Machine-learning estimates, not calculations

Compound & Theory & Remark & Ideal work of separation [J m⁻²] \\
\hline
tetragonal LaOF(101) covered by cubic Mo$_3$Ga(111) & surrogate r2SCAN+rVV10 & this method failed a lab check: work of separation & 2 \\
hexagonal Ru(0001) covered by cubic Mo$_3$Ge(111) & surrogate r2SCAN+rVV10 & - & 5 \\
P4/mbm Mo3B2(201) on I-42m Cu2ZnGeS4(110) & surrogate r2SCAN+rVV10 & this method failed a lab check: work of separation & 1.8 \\
L12 HfIr$_3$(100) covered by monoclinic Ni$_3$Sn$_4$(100) & surrogate r2SCAN+rVV10 & - & 4.1 \\
orthorhombic Ni$_3$B(010) covered by hcp Os(0001) & surrogate r2SCAN+rVV10 & - & 5.4 \\
orthorhombic Ge$_2$ON$_2$(110) covered by hexagonal Hf(10-10) & surrogate r2SCAN+rVV10 & this method failed a lab check: work of separation & 3.6 \\
D0a TaNi$_3$(001) covered by orthorhombic ZrGe$_2$(010) & surrogate r2SCAN+rVV10 & - & 3.7 \\
cubic Na$_2$S(111) covered by orthorhombic CsS(010) & surrogate r2SCAN+rVV10 & - & 0.2 \\